A fitted model's guesses for materials that may not exist (not calculations)

Calculations on P42/mnm MgF2(110) on F-43m GaAs(110) with ML-r2SCAN+rVV10 (remark: this method failed a lab check) yield a work of separation (WoS) of 0.36 J m⁻².
Calculations on R-3c Al2O3(01-12) on R-3m Sb2Te3(0001) with ML-r2SCAN+rVV10 (remark: this method failed a lab check) yield a work of separation (WoS) of 0.36 J m⁻².
With ML-r2SCAN+rVV10, we obtain for LaRh(010) [Cmcm] covered by Mg(0001) [P6_3/mmc] (remark: this method failed a lab check) a work of separation (WoS) of 1.41 J m⁻².
Calculations on AlInN2(010) [Pmc2_1] [wurtzite (10-10)] covered by TaNi3(001) [Pmmn] with ML-r2SCAN+rVV10 (remark: this method failed a lab check) yield a work of separation (WoS) of 3.00 J m⁻².
With ML-r2SCAN+rVV10, we obtain for Bi2Te2S(0001) [R-3m] covered by InBO3(10-11) [R-3c] (remark: this method failed a lab check) a work of separation (WoS) of 0.33 J m⁻².
With ML-r2SCAN+rVV10, we obtain for Fm-3m VH2(111) on I4/mmm Ba2HfS4(001) (remark: this method failed a lab check) a work of separation (WoS) of 0.65 J m⁻².
Calculations on KMgH3(100) [Pm-3m] covered by Pd7Se2(001) [P2_1/c], fit 4 with ML-r2SCAN+rVV10 (remark: this method failed a lab check) yield a work of separation (WoS) of 1.44 J m⁻².
Calculations on SiO2(001) [P4_12_12] covered by CdF2(110) [Fm-3m] with ML-r2SCAN+rVV10 (remark: this method failed a lab check) yield a work of separation (WoS) of 1.93 J m⁻².
With ML-r2SCAN+rVV10, we obtain for SrSiO3(100) [C2/c] covered by LiTaO3(11-20) [R3c], fit 2 (remark: this method failed a lab check) a work of separation (WoS) of 1.16 J m⁻².
Calculations on C2/m HgCdO2(11-1) on P43212 ZnP2(001) with ML-r2SCAN+rVV10 (remark: this method failed a lab check) yield a work of separation (WoS) of 0.91 J m⁻².
Calculations on CuInS2(110) [I-42d] covered by HfGe2(010) [Cmcm], fit 2 with ML-r2SCAN+rVV10 (remark: this method failed a lab check) yield a work of separation (WoS) of 1.71 J m⁻².
Calculations on LiAlSi(110) [F-43m] covered by TiSi2(010) [Cmcm] with ML-r2SCAN+rVV10 (remark: this method failed a lab check) yield a work of separation (WoS) of 2.01 J m⁻².